Estimated by a model fitted to DFT

Crystal & Space group & System & Theory & Migration barrier [eV] \\
\hline
3C-SiC & F$\bar{4}$3m & W$_{\mathrm{i}}$ migration, +2 charge state & ML-predicted HSE06 & 2.1 \\
tetragonal ZrO$_{2}$ & P4$_{2}$/nmc & Mn$_{\mathrm{i}}$ migration, +3 charge state & ML-predicted HSE06 & 2.07 \\